# Predictions of a model fitted to DFT for materials that may not exist (not simulated directly)

CrNi₂P₃RuW₂ [No. 62] by ML-DFT-r2SCAN => K0 234 GPa
CuYBaS₃ [No. 11] by ML-DFT-r2SCAN => K0 56 GPa
(NH4)2NaAlF6 [Fm-3m] by ML-DFT-r2SCAN => K0 46.8 GPa
Zn₂Pr [No. 74] by ML-DFT-r2SCAN => K0 61 GPa
BaCa2(CO3)2F2 [Cmcm] by ML-r²SCAN+rVV10 => K0 74 GPa
Ag2RhCu2 [Cmcm] by ML-DFT-r2SCAN => K0 143 GPa
Ag₂SeBr₆ [No. 148] by ML-r²SCAN+D4 => K0 17.8 GPa
LiRhIn4 [I4/mcm] by ML-r²SCAN+rVV10 => K0 72 GPa
Cd₄Y₅Si₄Te₃ [No. 166] by ML-r²SCAN+D4 => K0 64 GPa
Mg15Mn9ZnIn2Ga9 [Cmmm] by ML-DFT-r2SCAN => K0 58 GPa
Ca5LaIn6 [Cmmm] by ML-DFT-r2SCAN => K0 39.5 GPa
Sr2YAg5Se6 [C2/m] by ML-r²SCAN+rVV10 => K0 54 GPa
TaRhO₄ [No. 165] by ML-DFT-r2SCAN => K0 248 GPa
BiGaNb₂Ta₃N₄ [No. 139] by ML-DFT-r2SCAN => K0 123 GPa
SnAlO₂ [No. 1] by ML-r²SCAN+rVV10 => K0 82 GPa
SrCs₄F₆ [No. 167] by ML-r²SCAN+rVV10 => K0 27.3 GPa